Approximate values from a learned model for real and hypothetical materials (not simulated directly)

With ML-r2SCAN, we obtain for Co with Sr in solid solution (750 K) a ΔG_seg at grain boundaries of -1.98 eV.